Machine-learning estimates, not calculations

Formula, Space group, System, Functional, Result
baddeleyite-type HfO₂, -, arsenic–cadmium complex (As_O–Cd_Hf), ML-predicted HSE06, binding energy (positive if they attract) (Fermi level at the host's own trapped hole's level) 1.56 eV
Al2O3, C2/m, "Mn migration by the interstitial mechanism, θ-phase, charge +1", ML-estimated r2SCAN, migration barrier 0.37 eV